Zr₅MgSn₂ (Cmmm, No. 65) by ML-r²SCAN -> interband ε2 (0.75 eV) 50
La2YGaO6 (Cmc21) by ML-r2SCAN+U shifted to the HSE06 gap -> onset of direct absorption at 1 per μm 5.6 eV
Zr₂TaScGe₂ (Immm, No. 71) by ML-r²SCAN -> daylight through a 10 nm film 23 %
Ba₃HfO₅ (C2, No. 5) by ML-r²SCAN -> net magnetic moment 0.00 μB per atom
BaSrMg₂F₈ (I4̄, No. 82) by ML-r²SCAN -> predicted gap slope with log volume -4.4 eV
FePt₅P₂ (Cmmm, No. 65) by ML-r²SCAN -> elastic constant (C13) 169 GPa
RbAg₂VSe₃S (P1, No. 1), absolute temperature 300 K by ML-r²SCAN -> median speed (heat carriers) 1.3 km/s
Mn₂₀SiRh₃ (Cccm, No. 66) by ML-r²SCAN -> permittivity at 633 nm (ε2) 23